Estimates for ideal, clean interfaces

With ML-predicted r²SCAN+rVV10, we obtain for the rhombohedral RbLuSe₂(10-14)/hexagonal SrIn₂P₂(10-10) interface a work of separation of 0.52 J/m².

Calculations on the cubic AuZn(111)/trigonal V₆C₅(0001) interface with ML-predicted r²SCAN+rVV10 yield a work of separation of 2.61 J/m².

With ML-predicted r²SCAN+rVV10, we obtain for the cubic YB₁₂(111)/hexagonal NbAu₂(10-10) interface a work of separation of 6 J/m².

With ML-predicted r²SCAN+rVV10, we obtain for the tetragonal NiF₂(110)/cubic ZnS(110) interface a work of separation of 0.37 J/m².